ML-r²SCAN gives W5Sr6O2 in Pmmn an estimated band gap of 0.00 eV.
ML-r2SCAN+rVV10 gives GaSiSe in R-3m (at 300 kelvin) an isotopically pure lattice thermal conductivity of 26.7 W/(m K).
ML-r2SCAN+U on a learned potential's paths predicts that Mn diffusion via vacancies in MnYTeO6 in C2/c (ion charge: 2, path: the easiest) has a migration barrier of 2.15 eV.
ML-r²SCAN gives Sc2IF5 in Cmmm (at 300 K) an isotopically pure lattice thermal conductivity of 3.6 W/(m K).
ML-r2SCAN+rVV10 gives bilayer Ta2Te3 (remark: this method failed a lab check) a work of separation of 0.352 J/m².
ML-HSE06 predicts that a vacancy on the Bi sublattice in Bi3SnK5 in P2_1/c (remark: further charges may be stable) has a transition level above valence band (+1/0) of 0.57 eV.
ML-r2SCAN+rVV10 with HSE06 band edges predicts that a film of Al(111) on BeO(10−10) has an electron barrier of 4.50 eV.
ML-RPBE gives the (0001) surface of Ti3Ta2Si3 in P63/mcm an adsorption energy of H by RPBE of -1.26 eV.
ML-r2SCAN+rVV10 gives hafnium silicon oxynitride glass (Si/(Hf+Si) = 0.17, N/(N+O) = 0.6) (remark: a learned potential made the glass) a density of 9.12 g/cm³.
ML-r2SCANh gives Al15CuZn8O32 in C2/m an energy of formation of -2.80 eV per atom.
ML-r²SCAN predicts that Ba10TiIr4O20 in Fmm2 has a bulk modulus of 112 GPa.
ML-r2SCAN+rVV10 predicts that a PrHg(110) (Pm-3m)/SrRuO3(010) (Pnma) junction (remark: this method failed a lab check) has a work of separation of 4.26 J/m².